Estimates, from a fitted model

For each compound: ML-estimated band gap [electron volts]; ML-estimated high-frequency relative permittivity; ML-estimated characteristic Debye temperature [kelvin]
Li<sub>2</sub>SiZnS<sub>4</sub>: 3.96, 4.39, 373
Pb0.83Sr0.17S: 1.17, 12.3, 209
K2SPtO6 (space group I4/m): 2.53, 3.12, 275
BaMo0.02Ti0.98O3: 3.17, 5.4, 417
TlNaTeO<sub>3</sub>: 3.23, 4.02, 198
Ag<sub>2</sub>ZrO<sub>3</sub>: 2.65, 5.3, 283
Nb10.67Cr0.33Ni5O30: 2.62, 5.4, 505
Na<sub>3</sub>P<sub>0.75</sub>Sb<sub>0.25</sub>: 1.25, 6.6, 322
As0.95Sb0.05: 0.76, 22.0, 263
Fe<sub>0.1</sub>Ga<sub>1.9</sub>Se<sub>2</sub>O<sub>7</sub>: 3.62, 3.33, 318
CsTa(GeSe3)3: 1.72, 6.3, 161
Cd3PS4Br: 2.74, 5.6, 208
MgIn<sub>4</sub>As<sub>4</sub>S: 0.87, 9.6, 240
B<sub>2</sub>Sn<sub>7</sub>SiPtO<sub>14</sub>: 2.41, 4.44, 282
Sc0.09Ga0.91N: 3.45, 5.1, 602
Te<sub>2</sub>H<sub>10</sub>C<sub>16</sub>F<sub>2</sub>: 2.03, 3.58, 221
Zr<sub>0.2422</sub>Ti<sub>0.7268</sub>Fe<sub>0.026</sub>Mo<sub>0.005</sub>O<sub>2</sub>: 2.92, 5.6, 600
Sm<sub>0.05</sub>Eu<sub>0.95</sub>Cu<sub>2</sub>O<sub>2</sub>: 2.16, 6.3, 268
Cu1.8Ni0.2O: 2.41, 6.8, 203
Ba<sub>3</sub>Dy<sub>2</sub>Sb<sub>4</sub>S<sub>16</sub>: 2.11, 6.2, 223
Ba2BNbO6: 3.53, 3.97, 357
Y<sub>0.8</sub>Nd<sub>0.2</sub>H<sub>2.9</sub>: 2.49, 6.6, 494
YTe<sub>4</sub>Bi: 0.24, 15.3, 166
Cs3CdF5: 6.83, 2.26, 180
Sr<sub>3</sub>Bi<sub>0.91</sub>In<sub>0.15</sub>K<sub>0.97</sub>O<sub>0.05</sub> (space group Pm-3m): 0.47, 9.1, 147
Eu<sub>2</sub>Sn<sub>0.7</sub>Pb<sub>0.3</sub>S<sub>4</sub>: 1.59, 6.9, 234
AgIn<sub>0.97</sub>Yb<sub>0.03</sub>O<sub>2</sub>: 2.74, 4.72, 291
ZnSr<sub>2</sub>F<sub>6</sub>: 8.26, 2.13, 352
BaSmAgSnSe5: 1.52, 7.6, 193
Sr10LaYW3O22: 3.74, 3.89, 379
As<sub>0.95</sub>Sb<sub>0.05</sub>Cl<sub>3</sub> (space group P2<sub>1</sub>2<sub>1</sub>2<sub>1</sub>): 4.21, 3.48, 144
Na<sub>2</sub>CuGe: 0.96, 10.9, 252